At the ML-r2SCAN+rVV10 shifted to the HSE06 gap level, K2Rb14SbSe24Ta7 (P-1, no. 2) shows a refractive index in the long-wavelength limit of 2.16.

According to ML-r2SCAN+U shifted to the HSE06 gap, O3SmZr (Immm, no. 71) has a refractive index in the long-wavelength limit of 2.57.

According to ML-r2SCAN+rVV10 shifted to the HSE06 gap, RbLiSeCl6 (P312) has a refractive index in the long-wavelength limit of 1.96.

At the ML-r2SCAN+U shifted to the HSE06 gap level, Na2Cr(ZrO3)(PO4) (P21/m) shows a refractive index in the long-wavelength limit of 1.76.

According to ML-r2SCAN shifted to the HSE06 gap, CLaN2O2Y (P3m1, no. 156) has a refractive index in the long-wavelength limit of 1.95.

At the ML-r2SCAN shifted to the HSE06 gap level, Fe2O5Ra3Te (P4/mmm, no. 123) shows a refractive index in the long-wavelength limit of 2.38.

At the ML-r2SCAN shifted to the HSE06 gap level, strontium hexafluorogermanate (R-3m, no. 166) shows a refractive index in the long-wavelength limit of 1.477.

According to ML-r2SCAN shifted to the HSE06 gap, Ba3LaP3 (P213, no. 198) has a refractive index in the long-wavelength limit of 3.03.

According to ML-r2SCAN+U shifted to the HSE06 gap, Ca3MnO4 (R-3c, no. 167) has a refractive index in the long-wavelength limit of 1.88.

According to ML-r2SCAN shifted to the HSE06 gap, Ge3Li2Na4O9 (Cmc21, no. 36) has a refractive index in the long-wavelength limit of 1.60.

According to ML-r2SCAN+U shifted to the HSE06 gap, Ca5F19Fe3 (I4/m, no. 87) has a refractive index in the long-wavelength limit of 1.495.

According to ML-r2SCAN+U shifted to the HSE06 gap, CuLuLi2N6 (P21) has a refractive index in the long-wavelength limit of 2.56.

According to ML-r2SCAN+U shifted to the HSE06 gap, InO4Si (P-3m1, no. 164) has a refractive index in the long-wavelength limit of 1.69.

At the ML-r2SCAN+rVV10 shifted to the HSE06 gap level, C15H23AlSi (P-1, no. 2) shows a refractive index in the long-wavelength limit of 1.71.

According to ML-r2SCAN+rVV10 shifted to the HSE06 gap, B7H13N5 (P-1, no. 2) has a refractive index in the long-wavelength limit of 1.67.

According to ML-r2SCAN shifted to the HSE06 gap, F21Fr6Ge3Np (C2/m, no. 12) has a refractive index in the long-wavelength limit of 1.511.